Compound	Space group	Case	Theory	Remark	Result
BeHg₃Te₄	P4̄3m	Hg_Te, in the growth limit that most favours this defect	ML-r2SCAN+rVV10 with HSE06 band edges	further charges may be stable	defect formation energy E^f for a mid-gap Fermi level 1.3 eV
Ga₂Al₄O₉	P3̄c1	Hᵢ	an ML model of the study of a defect (r2SCAN, against HSE06's band edges)	further charges may be stable	ΔEf of the defect at midgap under optimal growth conditions for its formation 1.5 eV
BaBe(CO₃)₂	P321	Beᵢ, in the growth limit that most favours this defect	ML-r2SCAN with HSE06 band edges	further charges may be stable	defect formation energy E^f for a mid-gap Fermi level 3.5 eV
Ga₂AsP	P4̄m2	Hᵢ, in the growth limit that most favours this defect	ML-r2SCAN with HSE06 band edges	further charges may be stable	defect formation energy E^f for a mid-gap Fermi level 2.2 eV
AgBe₂AlS₄	Pc	V_Al, in the growth limit that most favours this defect	ML-r2SCAN+rVV10 with HSE06 band edges	further charges may be stable	defect formation energy E^f for a mid-gap Fermi level 1.7 eV
BaBi₂B₄O₁₀	P2₁/c	Oᵢ, in the growth limit that most favours this defect	ML-r2SCAN with HSE06 band edges	further charges may be stable	defect formation energy E^f for a mid-gap Fermi level 2.0 eV
TeO₂	P4₁2₁2	N_Te, in the growth limit that most favours this defect	ML-r2SCAN with HSE06 band edges	further charges may be stable	defect formation energy E^f for a mid-gap Fermi level 3.3 eV
ZnBeS₂	Pna2₁	N_S	an ML model of the study of a defect (r2SCAN, against HSE06's band edges, with one trapped carrier's self-interaction removed)	further charges may be stable	ΔEf of the defect at midgap under optimal growth conditions for its formation 1.2 eV